orthorhombic CrMn₃NaSe₅ in Ama2, #40 by ML-r²SCAN → modulus of rigidity (G) 22.0 GPa
Fm-3m ErAs(100) on Pnma SnS(100) by ML-r²SCAN+rVV10 with HSE06 band edges (remark: this method failed a lab check; 4f levels left out) → n-SBH 0.60 eV
tetragonal AlFe₄Ti₃ in P4/mmm, #123, Va_Ti⁰ center, μ_Ti at the Ti-rich limit by ML-r²SCAN → E_f 3.21 eV
orthorhombic NiSi₃Y in Cmmm, #65 by ML-r²SCAN (remark: without LO-TO splitting) → highest phonon wavenumber at q = 0 (without LO–TO splitting) 473 1/cm
TiN(100) on top of Ge₃N₄(101̄0) by ML-r²SCAN+rVV10 with HSE06 band edges (remark: this method failed a lab check) → n-SBH 1.62 eV
rhombohedral Ga₁₅Mn₃Rh₁₂Sm in R3̄m, #166 by ML-r²SCAN → modulus of rigidity (G) 68 GPa
Zn3InGaO6 in R3m, Pd on Zn's site by ML-DD-RSH-CAM (remark: further charges may be stable) → acceptor ionization energy (0/-) 4.29 eV
triclinic As₂CdNa₄ in P1̄, #2 by ML-r²SCAN+rVV10 → electron effective mass m* 0.164 m_e
cubic BaCu₃Mg₂ in P4₃32, #212, (310)-oriented surface by ML-r²SCAN → surface formation energy 0.76 J m-2
Y/GaN(0001) by ML-r²SCAN with HSE06 band edges (remark: this method failed a lab check) → n-SBH 1.01 eV
trigonal Si₃N₄(101̄0)/Ag₂ZnSiO₄(010) heterojunction by ML-r²SCAN+rVV10 with HSE06 band edges → barrier height for holes going from Si₃N₄ to Ag₂ZnSiO₄ 0.42 eV
NbNi₃/AlSb(001) by ML-r²SCAN with HSE06 band edges (remark: this method failed a lab check) → n-SBH 1.03 eV
Ga4Ti4Ta3NbO24 in Pm, (111) surface, from the bulk band edges by ML-HSE06 → VBM depth below vacuum 8.36 eV
FeCo(110) on an InP(110) substrate by ML-r²SCAN+rVV10 (remark: this method failed a lab check) → work of separation (WoS) 2.42 J m-2
hexagonal CaMg₂Te₃ in P6₃/mmc, #194, Mgᵢ center by ML-DD-RSH-CAM (remark: further charges may be stable) → acceptor ionization energy (0/-) 2.36 eV
amorphous Au77Y23 oxide by ML-r²SCAN+rVV10 (remark: a learned potential made the glass) → Young's modulus E 65 GPa
amorphous Ti66Zr34 oxynitride with 50% N by ML-r²SCAN (remark: a learned potential made the glass) → dielectric constant κ (static) 34.3
Cd2SnGeAs4 in I-4 by ML-r²SCAN+rVV10, quasi-harmonic to first order → average linear CTE at 300 K (r2SCAN) 5.5 ppm/K
cubic IrMnRuSi in F4̄3m, #216 by ML-r²SCAN → average linear thermal expansion coefficient at 300 K 7.8 ppm/K
rhombohedral AlFeO₃ in R3̄c, #167, (101̄1)-oriented surface, from the bulk band edges by ML-r²SCAN+U → VBM depth below vacuum 7.50 eV
tetragonal InO₄Si₂ in I4̄2d, #122 by ML-r²SCAN+rVV10 → modulus of rigidity (G) 27.8 GPa
trigonal BeIn₂S₄ in P3̄m1, #164, (011̄1)-oriented surface by ML-r²SCAN+rVV10 → surface formation energy 0.41 J m-2
hexagonal Au₆Ca₂RhSi₃ in P6mm, #183 by ML-r²SCAN → plasma frequency ωp 3.58 eV
Ba2HgIn6O12 in Cmce by ML-GW (G0W0 from r²SCAN) → estimated band gap Eg 2.69 eV
tetragonal KLaMgO₆Te in I4̄, #82, Cl_O center by ML-r²SCAN with HSE06 band edges (remark: further charges may be stable) → acceptor ionization energy (0/-) 3.61 eV
NaCaSi4Ag5Pd5 in I4/mmm by ML-r²SCAN → plasma frequency ωp 4.80 eV
trigonal Li₁₇Mn₄S₁₅U in P3̄, #147 by ML-r²SCAN, averaged at 300 K, over all directions → direction-averaged hole mass 11.7 m_e
orthorhombic Ca₂RuS₄ in Pmma, #51, T = 300 K by ML-r²SCAN → lattice thermal conductivity κ_pure of isotopically pure material 3.5 W m-1 K-1
tetragonal Ag₂CdSiTe₄ in I4̄2m, #121, N_Te center by ML-HSE06 (remark: further charges may be stable) → (+/0) level relative to the valence band maximum 0.01 eV
cubic BrF₂Rb in Pm3̄m, #221 by ML-r²SCAN → formation energy from the elements -1.79 eV atom⁻¹
β-AlGaO₃–β-(Al₀.₃₇₅Ga₀.₆₂₅)₂O₃ heterointerface on β-AlIn₀.₅Ga₀.₅O₃(2̄01) by an ML model of a dielectric-dependent hybrid with spin–orbit coupling (remark: this method failed a lab check) → barrier height for holes going from β-AlGaO₃ to β-Al₀.₇₅Ga₁.₂₅O₃ -0.07 eV
YHICl in R3m by ML-r²SCAN+rVV10 → electron effective mass m* 1.43 m_e